Estimates, from a fitted model

compound | ML-estimated index n
Rb2Cd2Se3O12, 1.7
HgNBr₄Cl₃, 2.1
EuS₀.₇₇Se₀.₂₃ [Fm-3m], 2.4
K₂Cu₂(MoO₄)₃, 1.9
BH₄MnF₃, 1.4
Li6S2ClO8F, 1.5
Cs₃BaCu₃H₁₁, 1.9
InSeBr, 2.3